Machine-learning estimates, not calculations

The complex formed by an interstitial beryllium atom and silicon substituting for hafnium in orthorhombic hafnium dioxide (HfO2) (space group Pca21, orthorhombic) was studied in ML-predicted HSE06 (remark: shallow levels aren't counted), where its transition level (-2/0) above E_v equals 5.17 eV.